Si2GeBi3 (No. 62); ML-r2SCAN+rVV10; estimated VBM–CBM gap 0.00 eV
Fm-3m Au(111) contact to F-43m AlAs(110); ML-r2SCAN+rVV10 with HSE06 band edges (remark: this method failed a lab check); n-type SBH 1.00 eV
Hf2Al5Zn5Rh12 (Cmmm); ML-DFT-r2SCAN; E_f -0.90 eV/atom
Sc4Ru3Al (R-3m), (02-21) surface; ML-DFT-r2SCAN; surface energy σ 1.91 J/m²